# Approximate values from a learned model for possibly hypothetical materials (not calculations)

crystal & space group & functional & result \\
\hline
monoclinic Zr(HPO$_4$)F$_2$ & P2, No. 3 & ML-r²SCAN & enthalpy of formation -2.85 eV/atom \\
β-silicon nitride-structured Si$_3$N$_4$(0001)/Pd(111) interface & - & ML-r2SCAN+rVV10 with HSE06 band edges & n-type SBH 4.22 eV \\